Crystal	Theory	Electron injection barrier [eV]
Pd(111)/TiO2-terminated SrTiO3(001)	ML-r2SCAN+rVV10 with HSE06 band edges	0.8
Pb(111) on Li2CO3(001) (zabuyelite structure)	ML-r2SCAN+rVV10 with HSE06 band edges	3.4
Sn(100)/quartz-structured GeO2(0001)	ML-r2SCAN+rVV10 with HSE06 band edges	0.3
Cu(111) on CaMoO4(112) (scheelite structure)	ML-r2SCAN+rVV10 with HSE06 band edges	0.7
Al3Sc(111)/YAlO3(100)	ML-r2SCAN+rVV10 with HSE06 band edges	2.8
RuAl(110)/LiCl(001)	ML-r2SCAN+rVV10 with HSE06 band edges	3.8
Cu(001)/ZnTiO3(0001)	ML-r2SCAN+rVV10 with HSE06 band edges	1.8
K(110)/Sr-terminated SrSnO3(010)	ML-r2SCAN+rVV10 with HSE06 band edges	0.0
CoAl(110)/HfSiO4(101)	ML-r2SCAN+rVV10 with HSE06 band edges	3.5
Cu(111)/BeO(11−20)	ML-r2SCAN+rVV10 with HSE06 band edges	5.2
Pb(111)/LaInO3(001)	ML-r2SCAN+rVV10 with HSE06 band edges	1.5
Mg(0001) on LaScO3(010) (orthorhombic perovskite structure)	ML-r2SCAN+rVV10 with HSE06 band edges	1.9
Co(0001)/BeAl2O4(101)	ML-r2SCAN+rVV10 with HSE06 band edges	4.6
Cr(110)/rutile-structured GeO2(100)	ML-r2SCAN+rVV10 with HSE06 band edges	0.2
Al3Sc(111)/LaAlO3(10−14)	ML-r2SCAN+rVV10 with HSE06 band edges	1.1
RuAl(110)/CaWO4(112)	ML-r2SCAN+rVV10 with HSE06 band edges	1.4